Machine-learning estimates, not calculations

Within ML-estimated r²SCAN, diffusion of interstitial lutetium in InP (F-43m) (zinc-blende, 3+ charge state) is found to have a migration barrier of 1.68 eV. Within ML-predicted r²SCAN, H migration by the interstitial mechanism in In2O3 (Ia-3) (bixbyite, charge -1) is found to have a migration barrier of 1.46 eV. Within ML-predicted r²SCAN, the lutetium–vacancy pair moving on the calcium sublattice in CaF2 (Fm-3m) (fluorite-type, 1- charge state) is found to have a migration barrier of 2.43 eV. Within surrogate r²SCAN, Ge migration by the interstitial mechanism in TiO2 (I41/amd) (anatase, charge +2) is found to have a migration barrier of 1.14 eV. Within ML-r²SCAN, the iodine–vacancy pair moving on the nitrogen sublattice in ZrN (Fm-3m) (rock-salt) is found to have a migration barrier of 3.74 eV. Au migration by the vacancy mechanism in Rh (Fm-3m) (fcc, on Rh's site, paired with a vacancy of Rh) was studied in ML-predicted r²SCAN, where its migration barrier equals 1.81 eV. Within ML-predicted r²SCAN, diffusion of interstitial iron in YF3 (Pnma) (orthorhombic, 2+ charge state) is found to have a migration barrier of 1.52 eV. Within ML-r²SCAN, the manganese–vacancy pair moving on the silicon sublattice in CoSi2 (Fm-3m) (fluorite-type) is found to have a migration barrier of 1.87 eV. Within estimated r²SCAN, W migration by the interstitial mechanism in SnO2 (P42/mnm) (rutile, charge +2) is found to have a migration barrier of 1.38 eV. Diffusion of interstitial cobalt in ZnS (F-43m) (zinc-blende, neutral charge state) was studied in ML-estimated r²SCAN, where its migration barrier equals 0.43 eV. Within ML-estimated HSE06, the potassium–vacancy pair moving on the silicon sublattice in SiC (P63mc) (4H, 1+ charge state) is found to have a migration barrier of 5.14 eV. Diffusion of interstitial platinum in ZnTe (F-43m) (zinc-blende, neutral charge state) was studied in ML-r²SCAN, where its migration barrier equals 0.63 eV. Zn migration by the interstitial mechanism in HfSiO4 (I41/amd) (zircon-type, charge +1) was studied in ML-HSE06, where its migration barrier equals 0.21 eV. Within estimated r²SCAN, diffusion of interstitial hydrogen in BAs (F-43m) (zinc-blende, 1- charge state) is found to have a migration barrier of 1.13 eV. F migration by the interstitial mechanism in Pt (Fm-3m) (fcc) was studied in ML-estimated r²SCAN, where its migration barrier equals 1 eV. Diffusion of interstitial boron in GeO2 (P3121) (α-quartz, 3+ charge state) was studied in ML-estimated HSE06, where its migration barrier equals 0.78 eV. Diffusion of interstitial vanadium in HfO2 (P21/c) (monoclinic, 3+ charge state) was studied in ML-r²SCAN, where its migration barrier equals 2.55 eV. Within ML-estimated r²SCAN, diffusion of interstitial yttrium in C (Fd-3m) (diamond-cubic, 3+ charge state) is found to have a migration barrier of 2.72 eV. Within estimated r²SCAN, diffusion of interstitial iron in ZrO2 (P42/nmc) (tetragonal, 3+ charge state) is found to have a migration barrier of 2.21 eV. The phosphorus–vacancy pair moving on the oxygen sublattice in Ga2O3 (C2/m) (β-phase, 1- charge state) was studied in ML-estimated r²SCAN, where its migration barrier equals 3.64 eV. Within estimated r²SCAN, Ni migration by the vacancy mechanism in Ge (Fd-3m) (diamond-cubic, on Ge's site, paired with a vacancy of Ge, charge +1) is found to have a migration barrier of 0.81 eV. Within estimated r²SCAN, the iodine–vacancy pair moving on the nickel sublattice in NiSi (Pnma) (orthorhombic) is found to have a migration barrier of 2.37 eV. Within ML-estimated r²SCAN, the copper–vacancy pair moving on the nitrogen sublattice in TaN (P-6m2) (WC-type) is found to have a migration barrier of 4.19 eV. Within ML-predicted r²SCAN, diffusion of interstitial tantalum in Al2O3 (C2/m) (θ-phase, 2+ charge state) is found to have a migration barrier of 1.11 eV.